1. Se₆SnTa₃ in P6₃/mcm, vacancy-mediated selenium self-diffusion, path: the easiest: ML-r2SCAN on a learned potential's paths migration barrier 1.8 eV